A fitted model's guesses for materials that may not exist

Formula & Space group & Method & Predicted hydrostatic deformation potential of the lowest direct gap (dE/d ln V) [eV] \\
\hline
SrZnSi$_{3}$O$_{8}$ & P$\bar{1}$ & ML-r2SCAN & -2.84 \\
AgCd$_{2}$AlS$_{4}$ & Cmmm & ML-r2SCAN+rVV10 & -2.52 \\
Ni$_{2}$Mn$_{3}$O$_{8}$ & C2/m & ML-r2SCAN+U & -1.60 \\
Y$_{8}$SiSn$_{3}$S$_{20}$ & Pbam & ML-r2SCAN & -0.73 \\
Sb$_{2}$NiGaO$_{6}$ & R3 & ML-r2SCAN+U & 0.70 \\
CdSe & R3m & ML-r2SCAN+rVV10 & -2.16 \\
CaSbP$_{2}$Se$_{6}$ & R3 & ML-r2SCAN+rVV10 & 1.06 \\
Na$_{5}$LuTe$_{4}$O$_{16}$ & I4$_{1}$/a & ML-r2SCAN & -5.10 \\
Na2LaCeSe4 & P2/m & ML-r2SCAN+rVV10 & 1.24 \\
Hf$_{2}$O$_{2}$SeS & P2$_{1}$ & ML-r2SCAN & 0.47 \\
LaBiOTe2 & P4/nmm & ML-r2SCAN+rVV10 & 1.70 \\
Ca16Sn3GeTe20 & P312 & ML-r2SCAN+rVV10 & 2.66 \\
NaGdP$_{2}$O$_{7}$ & P2$_{1}$/c & ML-r2SCAN & -4.04 \\
LaGa$_{2}$AlO$_{6}$ & C2/c & ML-r2SCAN & -3.67 \\
Ga$_{3}$Ni$_{3}$Sn$_{4}$B$_{2}$O$_{18}$ & P2$_{1}$2$_{1}$2$_{1}$ & ML-r2SCAN+U & -2.66 \\
TiSnO$_{4}$ & C2/m & ML-r2SCAN+rVV10 & -2.99 \\
K$_{3}$Gd$_{2}$Hf$_{6}$TlO$_{18}$ & P$\bar{1}$ & ML-r2SCAN & -2.92 \\
SbTaF$_{8}$ & P2$_{1}$/m & ML-r2SCAN+rVV10 & 1.38 \\
CuInZrSe$_{2}$S & Cmcm & ML-r2SCAN & 3.50 \\
Sr$_{2}$Sn$_{5}$Ge$_{3}$Te$_{10}$ & R3m & ML-r2SCAN & 1.99 \\
InTa2F11 & Ibam & ML-r2SCAN & 7.38 \\
Mg$_{3}$V$_{2}$O$_{8}$ & Cmce & ML-r2SCAN & -0.90 \\
Ge$_{3}$O$_{4}$ & Cmcm & ML-r2SCAN+U & 1.84 \\
Ba$_{2}$LaScTe$_{5}$ & Cmc2$_{1}$ & ML-r2SCAN+rVV10 & 2.46 \\